These calculated values have been blurred a little, so none is exact

Calculations on F on O's site next to Nb on Hf's site in monoclinic HfO2 (space group P21/c) with approximate HSE06 hybrid DFT yield a binding energy (positive if they attract) (F_O(+1) + Nb_Hf(+1) → F_O–Nb_Hf(+2)) of -0.46 eV.